According to ML-r2SCAN+rVV10, NiGe3Te4 (space group Imm2) has a reflectance at 550 nm of 70.3 %.
At the ML-r²SCAN level, La3NbO14Si2Zn3 (space group P-3m1) shows a vibrational zero-point energy of 68.8 meV/atom.
According to ML-r²SCAN, BeGe6Te11Zn (space group Pc) has a phonon contribution to the Helmholtz free energy (T = 100 K) of 15.3 meV/atom.
According to ML-r2SCAN+U, NbO6RuSr (space group P312) has a magnetization M of 0.000 Bohr magnetons per atom.
According to ML-r2SCAN+rVV10 and r2SCAN, CsLaSe3Zn (space group Cmcm) has a total infrared absorption intensity of 1016 km/mol.
At the ML-r²SCAN level, B2NiRh5Sc2 (space group P4/mbm) shows a daylight transmission at 10 nm thickness of 19.9 %.
At the ML-r²SCAN level, As4GeSnZn2 (space group I-4) (at a temperature of 300 K) shows a heat-capacity-weighted phonon–phonon linewidth in per cent of frequency of 0.72.
According to ML-r²SCAN, Ag2Ca2LaRh7 (space group R-3m) has an imaginary part of the interband dielectric function at 1.5 eV of 38.1.